Estimates, from a fitted model

# ML-estimated Debye temperature [K]; ML-estimated melting temperature [kelvin]; ML-estimated volume per atom [Å³]; ML-estimated room-temperature thermal conductivity [W/(m K)]
CuSbPbS1.61Se1.39 (space group Pmn21) | 193, 839, 24, 0.55
Ce$_3$In$_4$Pd$_4$ | 200, 1411, 22, 11.5
RbCo2As2 | 251, 1316, 20, 11.3
AuAg$_4$In | 187, 980, 17.5, 79
NiFe$_3$Pb$_8$ | 164, 768, 22, 8.9
SiNi$_6$S$_6$ (space group No. 227) | 394, 1306, 14.6, 7.3
SiAuF | 204, 826, 17.5, 4.28
Co(OGe)$_2$ | 369, 1154, 14.0, 3.64
AlZnCuSe$_3$ | 269, 1420, 22, 2.28
NaAgH15S5N5 | 254, 425, 12.0, 1.10
Lu$_{0.81}$Sc$_{0.19}$MnSi | 358, 1725, 17.3, 3.26
Ba$_{0.75}$Sr$_{0.25}$Ru$_2$As$_2$ (space group No. 139) | 266, 1619, 21, 13.8
Zn$_7$Cu$_3$ | 372, 907, 13.8, 106
TlRbS$_2$ | 158, 896, 29, 0.88
Ca$_{0.45}$Ti$_{2.55}$N$_{1.29}$ | 560, 2217, 13.6, 18.5
TmV$_2$Si$_4$ (space group No. 139) | 536, 1836, 15.1, 9.9
GeRhSe | 385, 1418, 17.5, 8.8
KFeP (space group No. 129) | 297, 1207, 22, 7.0
Nb$_{0.86}$Ti$_{0.14}$FeSb | 382, 1742, 17.3, 8.8
SrMgNi | 237, 858, 25, 27.1
LaNdSeSO | 269, 1890, 23, 2.15
Lu$_2$Fe$_3$Ga$_5$ | 312, 1350, 16.2, 8.8
MoScBPZr | 457, 2112, 15.0, 14.3
La$_4$Cu$_3$Rh$_6$Se$_{12}$S$_6$ | 250, 1385, 20, 1.11
La0.2Gd0.8 (space group R-3m) | 164, 1384, 34, 6.8
Ca$_3$Si$_{13}$Ir$_4$ | 381, 1583, 16.8, 9.6
Sr2Zn2BaSb2O2 (space group I4/mmm) | 230, 1550, 23, 1.28
Na$_2$MnGe$_3$P$_4$ | 293, 976, 21, 3.18
LaAuAs | 239, 1692, 24, 1.67
Mo5OB2 (space group I4/mcm) | 496, 2302, 11.8, 26.4
Ga3B2Sn18 (space group Fd-3m) | 195, 559, 25, 18.5
TiPtSi$_2$ | 391, 1636, 14.5, 7.8